Estimates for ideal, clean interfaces

Ag (100) [Fm-3m] on top of ScTe (10-10) [P6_3/mmc] was studied in surrogate r2SCAN+rVV10, where its ideal work of separation equals 0.8 J m⁻².